A fitted model's guesses for materials that may not exist.

According to ML-r²SCAN+rVV10, Fm-3m NdSe(100) on Cmcm CaPtO3(011) (remark: this method failed a lab check) has a W_sep of 3.40 J/m2.